formula, symmetry, functional, remark, result
Cr2Ag2GeAu2O9, "P21, no. 4", ML-HSE06+D3, -, ΔE_f -1.1 eV atom⁻¹
"Si0.183B0.817:H glass (40 at.% H, ρ = 2.020 g/cm³)", -, ML-r²SCAN, a learned potential made the glass, static dielectric constant 11
YNiSi2, "Cmcm, no. 63", ML-r²SCAN, -, predicted energy band gap 0.0 eV
Ni3TiTe4, "P-43m, no. 215", ML-r²SCAN, without LO-TO splitting, highest optical phonon frequency at Γ 282 cm-1